# Estimates from a network trained on simulations for real and hypothetical materials (not calculations)

Hf in P63/mmc, dilute Ru solute; ML-r²SCAN; heat of solution from its element: 0.50 eV
YCu3Ga2 in P6/mmm, (11-22) surface; ML-r²SCAN; surface energy: 1.35 J/m2
Tl(10-10)/ML SnS; ML-r2SCAN+rVV10 with HSE06 band edges (remark: this method failed a lab check); electron barrier: 0.66 eV
Ca2MnSbO6 in P2_1/m, calcium vacancy (V_Ca) diffusion, ion charge: 2, path: the easiest; ML-r2SCAN+U on a learned potential's paths; migration barrier: 2.57 eV
Al3Ru on amorphous HfO2; ML-r²SCAN (remark: a learned potential made the glass; this method failed a lab check); effective work function: 3.47 eV
YS/O-terminated diamond(111) Schottky junction; ML-r2SCAN with HSE06 band edges (remark: this method failed a lab check); electron barrier: 4.20 eV
ZnAg3Sb3 in R-3; ML-r²SCAN; estimated band gap: 0.00 eV
P41212 TeO2(101) on Pm-3m BaSnO3(100), fit 2; ML-r2SCAN+rVV10 with HSE06 band edges; valence offset (film less substrate): 0.14 eV
37ZnO-33WO3-24SiO2-6GeO2 glass (mol%); ML-r2SCAN+rVV10 (remark: a learned potential made the glass); Young's modulus: 50.7 GPa
VTi electrode on a-ZrO2; ML-r²SCAN (remark: a learned potential made the glass; this method failed a lab check); effective work function: 3.81 eV
SrBi2O(BO3)2 in P6_3/m; ML-r2SCAN+rVV10; estimated band gap: 3.30 eV
LaSbO3 in R-3c, neutral antimony monovacancy, antimony-rich environment; ML-r2SCAN+U; formation energy: 2.26 eV